Y4C5(100) contact on NbBO4(110)
functional: ML-r2SCAN+rVV10 with HSE06 band edges
remark: this method failed a lab check
hole barrier: 3.93 eV